Estimates from a network trained on simulations for materials that may not exist (not calculations).

Calculations on the O3-CrKS2(10-17) surface (from the bulk band edges) with ML-r2SCAN+rVV10 yield an ionization potential of 4.07 eV. Calculations on the MnK2P2O7(12-1) surface (P21/c, #14) (from the bulk band edges) with ML-r2SCAN+U yield an ionization potential of 5.24 eV. Calculations on the Cs2Si3(110) surface (C2/m, #12) (from the bulk band edges) with ML-DFT-HSE06 yield an ionization potential of 2.41 eV. With ML-r2SCAN+rVV10, we obtain for the (100) surface of CsAlCl4 (I4122) (from the bulk band edges) an ionization potential of 7.96 eV.